Neural-network predictions:

C8H16Cl2O2Pt in C2/c
functional: ML-r2SCAN+rVV10
formation energy per atom: -0.32 eV per atom

Zr4HfSnO12 in P21
functional: ML-r2SCAN
formation energy per atom: -3.42 eV per atom

Sc2NiIr4As3 in P-4m2
functional: ML-r2SCAN
formation energy per atom: -0.64 eV per atom

CaPtO3 in R3m
functional: ML-HSEsol
formation energy per atom: -1.60 eV per atom

ZrGaAs2Pt5Rh in Cccm
functional: ML-r2SCAN
formation energy per atom: -0.65 eV per atom

Li8CuN3 in C2/m
functional: ML-r2SCAN
formation energy per atom: -0.43 eV per atom

K2U3Te4O18 in P-1
functional: ML-r2SCAN
formation energy per atom: -2.25 eV per atom

ZrAt2Br in P-31m
functional: ML-r2SCAN+rVV10
formation energy per atom: -1.07 eV per atom

Sc3O2F5 in Pnma
functional: ML-r2SCAN+rVV10
formation energy per atom: -3.92 eV per atom

TbSm3Nb4Pd24 in Cc
functional: ML-r2SCAN
formation energy per atom: -0.64 eV per atom

Y4AlZn3 in P4/mmm
functional: ML-r2SCAN
formation energy per atom: -0.42 eV per atom

TaNS in R-3m
functional: ML-r2SCAN+rVV10
formation energy per atom: -1.25 eV per atom

ZnCdH10C14S2 in Pnnm
functional: ML-r2SCAN+rVV10
formation energy per atom: -0.03 eV per atom

Ba2CaPt in Pnna
functional: ML-r2SCAN
formation energy per atom: -0.54 eV per atom

CuSr(SO4)2 in P2_1/c
functional: ML-r2SCAN+U
formation energy per atom: -1.93 eV per atom

HfTi2O5 in C2/m
functional: ML-r2SCAN+U+rVV10
formation energy per atom: -3.39 eV per atom